Estimates for ideal, clean interfaces

Formula, Functional, Remark, W_sep [J/m²]
Ca(111)/NaF(110) interface, ML-estimated r2SCAN+rVV10, this method failed a lab check: a work of adhesion's change between two substrates, 0.73
tetragonal Hf₅Te₄(110) on top of rhombohedral BiFeO₃(112̄0), ML-estimated r2SCAN+rVV10, this method failed a lab check: work of separation, 1.73
cubic LaBi(100) on top of tetragonal NbP(001), ML-estimated r2SCAN+rVV10, -, 2.66
Ca(111)/NbN(001) interface, ML-estimated r2SCAN+rVV10, "this method has passed no lab check, and failed one on pairs that react", 1.42
tetragonal TiGa₃(101) on top of rhombohedral Bi(011̄2), ML-estimated r2SCAN+rVV10, -, 1.49
tetragonal Zr₃Si(110) on top of orthorhombic Ir₂Si(010), ML-estimated r2SCAN+rVV10, -, 4.98
Pb(111)/InTaO₄(010) interface, ML-estimated r2SCAN+rVV10, this method failed a lab check: a work of adhesion's change between two substrates, 0.67
cubic KTaO₃(110) on top of hexagonal TlInS₂(101̄2), ML-estimated r2SCAN+rVV10, -, 0.94
cubic Ra(110) on top of hexagonal Tm(101̄1), ML-estimated r2SCAN+rVV10, -, 1.2
R-3m LaCuO2(11-20) on P-3m1 MgCl2(0001), ML-estimated r2SCAN+rVV10, -, 0.27
hexagonal HfB₂(101̄1) on top of tetragonal Nb₅Te₄(110), ML-estimated r2SCAN+rVV10, -, 1.59
orthorhombic YGe(001) on top of tetragonal TaBO₄(110), ML-estimated r2SCAN+rVV10, this method failed a lab check: work of separation, 1.35
hexagonal FeSn(101̄0) on top of tetragonal VNi₃(001), ML-estimated r2SCAN+rVV10, -, 3.4
Fd-3m Fe3O4(100) on P4mm BaTiO3(110), ML-estimated r2SCAN+rVV10, this method failed a lab check: work of separation, 1.52
Fm-3m PbTe(111) on Pnnm PtO2(010), ML-estimated r2SCAN+rVV10, -, 1.16
cubic ScAl₃(110) on top of cubic KH(100), ML-estimated r2SCAN+rVV10, this method failed a lab check: work of separation, 0.79
orthorhombic TlI(001) on top of monoclinic CuNbO₃(110), ML-estimated r2SCAN+rVV10, -, 0.58
Pm-3m CoAl(100) on Cmcm AgCuS(010), ML-estimated r2SCAN+rVV10, this method failed a lab check: work of separation, 3.46
monoclinic YTaO₄(010) on top of monoclinic HfSe₃(101̄), ML-estimated r2SCAN+rVV10, -, 0.67
cubic Cu(111) on top of orthorhombic V₂C(110), ML-estimated r2SCAN+rVV10, -, 3.78
cubic Bi₂Ru₂O₇(111) on top of orthorhombic V₃B₄(112), ML-estimated r2SCAN+rVV10, -, 2.9
P6/mmm AlB2(10-12) on F-43m InP(110), ML-estimated r2SCAN+rVV10, this method failed a lab check: work of separation, 1.18
trigonal Zr₅Te₆(112̄0) on top of rhombohedral PtTe(0001), ML-estimated r2SCAN+rVV10, -, 0.95
Fd-3m Pd13Te3(111) on Fm-3m PtIn2(111), ML-estimated r2SCAN+rVV10, -, 2.94